Output of a DFT surrogate for materials that may not exist:

[ML-RPBE] cubic Ga1 Ge1 (110) surface (Pm-3m, no. 221): adsorption energy of OH by RPBE = -0.02 eV
[ML-r²SCAN] monoclinic Fe4 Mn1 Te4 (100) surface (C2, no. 5): adsorption energy of O by r2SCAN = 1.10 eV
[ML-RPBE] SrTe (F-43m), (100) surface: adsorption energy of N by RPBE = 2.13 eV
[ML-RPBE] tetragonal Hg2 Pt3 Si2 (001) surface (I4mm, no. 107): adsorption energy of OOH by RPBE = 4.09 eV
[an ML model of the study of adsorption in HSE06+D4 (starting from r2SCAN's structures)] triclinic Ba1 Ge1 O3 (210) surface (P-1, no. 2): adsorption energy of H by HSE06+D4 = 0.76 eV
[ML-r²SCAN] rhombohedral Ag1 Lu2 Na3 (02-21) surface (R-3m, no. 166): adsorption energy of H by r2SCAN = -0.76 eV
[ML-BEEF-vdW, on RPBE's structures] cubic Ga1 In3 O6 (111) surface (Ia-3, no. 206): adsorption energy of H by BEEF-vdW = -0.72 eV
[ML-RPBE] CaYHf8O3N7 (Pca21), (010) surface: adsorption energy of N by RPBE = 0.29 eV